Estimates from a network trained on simulations for known or invented materials:

Formula; Space group; System; Theory; Remark; Result
Nb3Au/ZnO (000-1) metal-semiconductor junction; -; -; ML-r2SCAN with HSE06 band edges; this method failed a lab check; n-SBH 0.19 eV
AlSb8Ir7Se8; Pbcn, no. 60; -; ML-r2SCAN+rVV10; -; bulk modulus 135 GPa
AlSb0.125As0.875/Al0.875Ga0.125As0.3125P0.6875 heterojunction (substrate: AlP(110)); -; -; ML-HSE06 with spin–orbit coupling; this method failed a lab check; electron barrier from the first layer into the second layer 0.22 eV
MoWBa2O8; I-4, no. 82; -; ML-r2SCAN+rVV10; -; elastic shear modulus 28.4 GPa
Ni13Gd3B2; P6/mmm, no. 191; -; ML-DFT (r2SCAN); -; elastic shear modulus 78 GPa
amorphous Si46C44H10 at 2.586 g/cm³; -; -; ML-DFT (r2SCAN); a learned potential made the glass; total dielectric constant (electronic + ionic) 11.2
IrZrTa; P3m1, no. 156; -; ML-DFT (r2SCAN); -; elastic shear modulus 83 GPa
tetragonal SnO2 (100) on top of tetragonal AlInAs2 (100) [zincblende (110)]; -; -; ML-r2SCAN+rVV10 with HSE06 band edges; -; hole barrier from the film into the substrate -3.07 eV
Ga3RhSc2; Cm, no. 8; -; ML-DFT (r2SCAN); -; plasma frequency 3.63 eV
ZrNCl monolayer supported on Cu (111); -; -; ML-r2SCAN+rVV10; -; work of separation without relaxation 0.37 J/m2
trigonal Ti6O (0001) on top of trigonal MgBr2 (0001); -; -; ML-r2SCAN+rVV10 with HSE06 band edges; this method failed a lab check; n-SBH 0.76 eV
Bi2SrO6(0001) slab; P6_3/mcm, no. 193; -; ML-DFT (r2SCAN); -; E_vac − E_VBM 5.55 eV
NbGaBa2O6; Fm-3m, no. 225; Nb-on-Ga antisite; ML-hybrid DFT (HSE06); further charges may be stable; (0/−) acceptor level above the valence band 4.03 eV
CdZnTe2; R3m, no. 160; Zn vacancy (V_Zn) diffusion, ion charge: 2, path: the easiest; ML-HSE06 on a learned potential's paths; -; Em 1.22 eV
Zn2Pt6Li; P4_2/mnm, no. 136; -; ML-DFT (r2SCAN); -; bulk modulus 205 GPa
Hf2ZrYN4; P4/mmm, no. 123; neutral N monovacancy, N-rich; ML-DFT (r2SCAN); -; formation energy E_f 3.71 eV
LaGa0.75Sc0.25O3/PbTiO3 on Sr0.5Pb0.5TiO3(001); -; -; an ML model of a dielectric-dependent hybrid with spin–orbit coupling; this method failed a lab check; hole barrier from the first layer into the second layer -1.18 eV
Fe0.73Pt0.11P0.09Mo0.07 glass; -; -; ML-DFT (r2SCAN); a learned potential made the glass; mass density (ρ) 9.16 g/cm3
Ga2VTi; P4/mmm, no. 123; -; ML-DFT (r2SCAN); -; bulk modulus 123 GPa
Mo3Sc2O12; Pbcn, no. 60; substitutional Mn impurity at the Sc site; ML-DD-RSH-CAM; further charges may be stable; (0/−) acceptor level above the valence band 4.14 eV
orthorhombic MgLiN; -; substitutional C impurity at the N site; an ML model of the study of a defect (r2SCAN, against HSE06's band edges); further charges may be stable; defect formation energy at mid-gap under the most favorable growth conditions 2.11 eV
PtRh2V3; P4/mmm, no. 123; -; ML-DFT (r2SCAN); -; plasma frequency 4.86 eV
CaMg6NiO8; P4/mmm; -; ML-hybrid DFT (HSE06); -; estimated VBM–CBM gap 4.90 eV
NiCoSc2; P4/mmm, no. 123; -; ML-DFT (PBEsol); -; elastic shear modulus 56 GPa